Surrogate-model predictions

Compound  Symmetry  System  Functional  Remark  Result
m-hafnium oxide  -  sodium substitutional on hafnium next to an interstitial vanadium atom  ML-predicted hybrid DFT (HSE06)  shallow levels aren't counted  (2+/0) defect level below the bottom of the conduction band 4.83 eV
SiC  P63mc  As migration by the interstitial mechanism, 4H, charge 0  ML-HSE06  -  migration enthalpy 1.81 eV